# Learned estimates of DFT results (not first-principles results)

ML-r²SCAN+rVV10 run on Ca1 Hg1 Se2 (space group P-4m2, tetragonal), V(Hg)^{×}, Hg-rich finished: defect formation energy = 2.51 eV
ML-r2SCAN run on Hf15ZrO9N15 (space group R3), neutral N vacancy, N-rich finished: defect formation energy = 4.43 eV
ML-r²SCAN+rVV10 run on SrLa3Bi4 (space group P2/c), neutral Sr vacancy, Sr-rich finished: defect formation energy = 4.75 eV
ML-r2SCAN run on O8 Pb1 Si3 (space group Immm, orthorhombic), V(Pb)^{×}, Pb-rich finished: defect formation energy = 6.84 eV
ML-r2SCAN run on In1 Sc2 (space group P6_3/mmc, hexagonal), V(In)^{×}, In-rich finished: defect formation energy = 3.08 eV
ML-r²SCAN+rVV10 run on Cs3InAs2 (space group P21/c), neutral As vacancy, As-rich finished: defect formation energy = 1.92 eV
ML-r²SCAN+rVV10 run on As2 Li8 Mg2 Se3 (space group R-3m, rhombohedral), V(Se)^{×}, Se-rich finished: defect formation energy = 5.19 eV
ML-r2SCAN run on In4Cu3Sn6Pd7 (space group Pm-3m), neutral Sn vacancy, Sn-rich finished: defect formation energy = 1.05 eV
ML-r²SCAN+rVV10 run on ReTe2 (space group P-1), neutral Te vacancy, Te-rich finished: defect formation energy = 2.69 eV
ML-r2SCAN run on H8 K1 O2 V4 W1 (space group I4/m, tetragonal), Vac(H)^{×}, H-rich finished: defect formation energy = 0.68 eV
ML-r²SCAN+U run on O2 S1 (space group Pmma, orthorhombic), V(O)^{×}, O-rich finished: defect formation energy = 1.91 eV
ML-r2SCAN run on Eu2 La1 O2 (space group I4/mmm, tetragonal), V(Eu)^{×}, Eu-rich finished: defect formation energy = 1.82 eV